Formula & Theory & Remark & low-frequency dielectric constant \\
\hline
amorphous In84Zn11Sn5 oxide & ML-r2SCAN & a learned potential made the glass & 15.9 \\
amorphous P12S60Ge28 & ML-r2SCAN & a learned potential made the glass & 6.96 \\
amorphous germanium-arsenic-carbon-sulfur (23 at.% Ge, 9 at.% As, 43 at.% C and 25 at.% S) & ML-r2SCAN & a learned potential made the glass & 10.7 \\
a-Zn$_{38.7}$Ga$_{7.2}$In$_{1.9}$O$_{52.3}$ & ML-r2SCAN & a learned potential made the glass & 12.3 \\
amorphous cobalt-germanium-hydrogen (6 at.% Co, 88 at.% Ge and 6 at.% H, 2.346 g/cm3) & ML-r2SCAN & a learned potential made the glass & 22.4 \\
amorphous Hf59Al31Y10 oxynitride with 41% N & ML-r2SCAN & a learned potential made the glass & 19.1 \\
a-HfMgOx (Hf:Mg = 76:24) & ML-r2SCAN & a learned potential made the glass & 17.8 \\
amorphous silicon-boron-oxygen (40 at.% Si, 44 at.% B and 16 at.% O, 2.788 g/cm3) & ML-r2SCAN & a learned potential made the glass & 18.4 \\
amorphous Ge28In11S45Te16 & ML-r2SCAN & a learned potential made the glass & 15.0 \\
a-Hf$_{17.1}$Al$_{9.8}$Ti$_8$O$_{65}$ & ML-r2SCAN & a learned potential made the glass & 18.0 \\
a-Al$_{17.2}$La$_{7.1}$Zr$_{7.5}$Hf$_{5.6}$O$_{62.6}$ & ML-r2SCAN & a learned potential made the glass & 16.6 \\
a-B$_{16.7}$Si$_{16.3}$Al$_{6.8}$O$_{45.2}$N$_{15.1}$ & ML-r2SCAN & a learned potential made the glass & 4.91 \\
a-Ta$_{27.1}$Ti$_{1.7}$O$_{71.2}$ & ML-r2SCAN & a learned potential made the glass & 19.8 \\
a-Mg$_{19}$Nb$_{16.1}$W$_{1.5}$O$_{63.5}$ & ML-r2SCAN & a learned potential made the glass & 16.9 \\
a-Si$_{21.7}$B$_{8.4}$Y$_8$O$_{49.5}$N$_{12.4}$ & ML-r2SCAN & a learned potential made the glass & 7.5 \\
amorphous germanium-tellurium-sulfur (38 at.% Ge, 43 at.% Te and 19 at.% S) & ML-r2SCAN & a learned potential made the glass & 20.3 \\
amorphous Zn49Ga37Hf14 oxide & ML-r2SCAN & a learned potential made the glass & 13.5 \\
a-Zn$_{34.5}$Mg$_{15.5}$O$_{50}$ & ML-r2SCAN & a learned potential made the glass & 11.1 \\
a-Ta$_{21.7}$Ge$_{4.5}$Zr$_{3.6}$O$_{70.3}$ & ML-r2SCAN & a learned potential made the glass & 16.8 \\
a-Sn$_{12.9}$W$_{11.3}$B$_{6.4}$O$_{69.4}$ & ML-r2SCAN & a learned potential made the glass & 10.2 \\
amorphous Ta68Te9H18O5 at 2.457 g/cm³ & ML-r2SCAN & a learned potential made the glass & 17.9 \\
amorphous Hf74Y26 oxide & ML-r2SCAN & a learned potential made the glass & 19.3 \\
amorphous zirconium-silicon-tellurium (17 at.% Zr, 47 at.% Si and 36 at.% Te) & ML-r2SCAN & a learned potential made the glass & 16.3 \\
a-Si$_{18.8}$Na$_{13.8}$Al$_{9.2}$O$_{58.2}$ & ML-r2SCAN & a learned potential made the glass & 5.85 \\
a-Si$_{26.8}$B$_{5.2}$Al$_3$La$_{2.2}$O$_{49.6}$N$_{13.2}$ & ML-r2SCAN & a learned potential made the glass & 5.97 \\
a-Ti$_{23.6}$Hf$_{7.4}$Al$_{2.7}$O$_{66.2}$ & ML-r2SCAN & a learned potential made the glass & 25.3 \\
amorphous zinc-lead-selenium (60 at.% Zn, 33 at.% Pb and 7 at.% Se) & ML-r2SCAN & a learned potential made the glass & 22.9 \\
amorphous Si54Zr27Hf19 oxide & ML-r2SCAN & a learned potential made the glass & 9.2 \\
amorphous Hf75P15K10 oxide & ML-r2SCAN & a learned potential made the glass & 14.0 \\
a-In$_{29.5}$Sn$_4$Zn$_{3.2}$Ga$_{3.2}$O$_{60.2}$ & ML-r2SCAN & a learned potential made the glass & 15.6 \\
amorphous germanium-tellurium-sulfur (37 at.% Ge, 28 at.% Te and 35 at.% S) & ML-r2SCAN & a learned potential made the glass & 14.4 \\
amorphous Si49Zr28Y23 oxide & ML-r2SCAN & a learned potential made the glass & 11.1 \\